Approximate values from a learned model for real and hypothetical materials (not simulated directly)

1. LaZn(111) contact to InAs(110): ML-r2SCAN+rVV10 with HSE06 band edges (remark: this method failed a lab check) electron barrier -0.43 eV
2. Im-3m Ir3Ge7(110) on R-3c Ga2O3(0001): ML-r2SCAN+rVV10 with HSE06 band edges (remark: this method failed a lab check) electron barrier 1.30 eV
3. NiB(110) contact to CdCl2(0001): ML-r2SCAN+rVV10 with HSE06 band edges (remark: this method failed a lab check) electron barrier 0.39 eV
4. P63/mmc Co(0001) on P4/nmm LaOBr(001): ML-r2SCAN+rVV10 with HSE06 band edges (remark: this method failed a lab check) electron barrier 1.35 eV
5. Sn(100) contact to CdGa2O4(101) [Pnma], coincidence cell 2: ML-r2SCAN+rVV10 with HSE06 band edges (remark: this method failed a lab check) electron barrier 0.04 eV
6. P63/mmc CrSb(10-11) on I-42d CuAlS2(101): ML-r2SCAN+rVV10 with HSE06 band edges (remark: this method failed a lab check) electron barrier 1.61 eV
7. Pt3Ge2(001) contact to Hf2N2S(0001): ML-r2SCAN+rVV10 with HSE06 band edges (remark: this method failed a lab check) electron barrier 0.24 eV
8. Au(100) contact to Y3Al5O12(110): ML-r2SCAN+rVV10 with HSE06 band edges (remark: this method failed a lab check) electron barrier 3.42 eV
9. Au(100) contact to Nb2O5(100): ML-r2SCAN+rVV10 with HSE06 band edges (remark: this method failed a lab check) electron barrier 0.27 eV
10. NbSe2(0001) contact to CdF2(111): ML-r2SCAN+rVV10 with HSE06 band edges (remark: this method failed a lab check) electron barrier 1.83 eV
11. P6/mmm LaZn5(0001) on F-43m BAs(111)A, fit 3: ML-r2SCAN+rVV10 with HSE06 band edges (remark: this method failed a lab check) electron barrier 1.24 eV
12. Ta(110) contact to Cu2CdSiSe4(110): ML-r2SCAN+rVV10 with HSE06 band edges (remark: this method failed a lab check) electron barrier 0.46 eV